Machine-learning estimates, not calculations

| Crystal | Theory | Remark | Result |
|---|---|---|---|
| fcc copper(111) with a cubic niobium-germanium(111) overlayer | ML-predicted r2SCAN+rVV10 | - | work of separation per unit area 3.25 J/m^2 |
| rhombohedral thallium bismuth sulfide (10-14) with a monoclinic tantalum ditelluride (20-1) overlayer | ML-predicted r2SCAN+rVV10 | this method failed a lab check: work of separation | work of separation per unit area 0.39 J/m^2 |
| Fm-3m NiSi2(111) on Pnma CaSc2O4(001) | ML-predicted r2SCAN+rVV10 | this method failed a lab check: work of separation | work of separation per unit area 1.44 J/m^2 |
| Fe(110) on CaWO4(112) (scheelite structure) | ML-predicted r2SCAN+rVV10 | this method failed a lab check: a work of adhesion's change between two substrates | interface separation energy 1.09 J/m^2 |
| orthorhombic AlGaN2(100) [wurtzite (11-20)] with a cubic trimolybdenum silicide (110) overlayer | ML-predicted r2SCAN+rVV10 | this method failed a lab check: work of separation | work of separation per unit area 3.25 J/m^2 |
| orthorhombic CaNb2O4(010) with a hexagonal molybdenum diselenide (0001) overlayer | ML-predicted r2SCAN+rVV10 | - | work of separation per unit area 0.97 J/m^2 |
| hexagonal technetium(0001) with a cubic trimolybdenum silicide (110) overlayer | ML-predicted r2SCAN+rVV10 | - | work of separation per unit area 5.08 J/m^2 |
| orthorhombic Ag2GeS3(100) with a cubic rubidium hexachloroplatinate (110) overlayer | ML-predicted r2SCAN+rVV10 | - | work of separation per unit area 0.2 J/m^2 |
| monoclinic vanadium pentoxide (001) with an orthorhombic titanium monosilicide (001) overlayer | ML-predicted r2SCAN+rVV10 | this method failed a lab check: work of separation | work of separation per unit area 2.52 J/m^2 |
| tetragonal hafnium oxide (100) with an orthorhombic gadolinium aluminate (001) overlayer | ML-predicted r2SCAN+rVV10 | - | work of separation per unit area 2.16 J/m^2 |
| Y(0001) on Mo5Si3(101) (W5Si3 structure) | ML-predicted r2SCAN+rVV10 | this method has passed no lab check, and failed one on pairs that react | interface separation energy 3.55 J/m^2 |
| cubic chromium nitride (100) with a trigonal tellurium(10-10) overlayer | ML-predicted r2SCAN+rVV10 | - | work of separation per unit area 0.63 J/m^2 |